# Learned estimates of DFT results for real and hypothetical materials

Calculations on BaMn2Ge2B(101) (P4/mmm) with ML-r²SCAN yield a vacuum work function of 3.93 eV. With ML-HSE06 + SOC, we obtain for the InGaN (6.25% In)–GaN heterointerface (substrate: GaN(10−10)) (remark: this method failed a lab check) a conduction band offset of GaN with respect to In0.0625Ga0.9375N of 0.15 eV. With an ML model of the study of a defect (r2SCAN, against HSE06's band edges, with one trapped carrier's self-interaction removed), we obtain for an interstitial H atom (H_i) in MgCdSi2P4 (I-4) (remark: further charges may be stable) an E_form (mid-gap Fermi level, growth conditions favoring the defect) of 1.36 eV. Calculations on an O vacancy (VO) in C6HCl4NO2 (P-1) with ML-DD-RSH-CAM (remark: further charges may be stable) yield a (1+/0) CTL above the VBM of 0.91 eV. Calculations on a neutral Re vacancy in ReTeSe (F-43m) (Re-rich) with ML-r2SCAN+rVV10 yield a formation energy of 2.10 eV. With ML-r2SCAN with HSE06 band edges, we obtain for La on Y's site in Y3IrO6 (R-3) (in the growth that favours it most) (remark: further charges may be stable) a defect formation energy at mid-gap of 0.33 eV. With ML-RPBE, we obtain for Mg3RhGa2(001) (Immm) an Ead of Cl using RPBE of -1.69 eV. Calculations on non-crystalline InTaOx (In:Ta = 62:38) with ML-r2SCAN+rVV10 (remark: a learned potential made the glass) yield an elastic modulus (E) of 102 GPa.